crystal  space group  method  mh [m₀]
Mg2Y3CrS8  Pmma  ML-DFT (r2SCAN)  1.54
Ag3MnF7  P4/mbm  ML-r2SCAN+rVV10  3.8
Sr2GaTiTe5  Cmc21  ML-DFT (r2SCAN)  3.6
C16H15FV2O4  P-1  ML-r2SCAN+rVV10  21.5
CdAlSbSe  Pca21  ML-r2SCAN+rVV10  0.57
Ca2NiVO6  C2  ML-r2SCAN+U  2.09
CoCrS3  P21/m  ML-r2SCAN+rVV10  1.36
FrRbI2Br8O2  Pc  ML-r2SCAN+rVV10  2.58